Surrogate-model predictions for known or invented materials (not first-principles results).

According to ML-r2SCAN, Sc6P2OSi3 (P321, #150) has a spectral width of the hyperbolic regime of 0.000 eV.

According to ML-r2SCAN, CaCu2Sn (P63/mmc) has a spectral width of the hyperbolic regime of 0.051 eV.